# Predictions of a model fitted to DFT for known or invented materials (not simulated directly)

Task: estimate the ML-r2SCAN result for Zr3Nb2Al16Cr3 (P63mc).
Answer: Drude plasma energy ħΩ_p 1.96 eV

Task: estimate the ML-r2SCAN result for intermetallic NiRhBe2 (Fm-3m, cubic).
Answer: ħω_p (r²SCAN) 6.62 eV

Q: What does ML-r2SCAN give for SrCa2Ag15F11 (Immm)?
A: The Drude plasma energy ħΩ_p is 3.33 eV.

Q: What does ML-r2SCAN+rVV10 give for barium yttrium selenide (BaYSe2) (R-3m, rhombohedral)?
A: The Drude plasma energy ħΩ_p is 4.16 eV.